Surrogate-model predictions

film of Zr(10-10) on Pt3Ge(211) | estimated r²SCAN+rVV10 | work of separation 5.02 J/m²
film of Sr2SnS4(010) on VFeSb(110) | estimated r²SCAN+rVV10 | work of separation 1.58 J/m²
Cmcm BaPd(111) on Pnma PtSi(100) | estimated r²SCAN+rVV10 | work of separation 2.18 J/m²
film of NdTe(100) on BaWO4(001) | estimated r²SCAN+rVV10 (remark: this method failed a lab check: work of separation) | work of separation 0.57 J/m²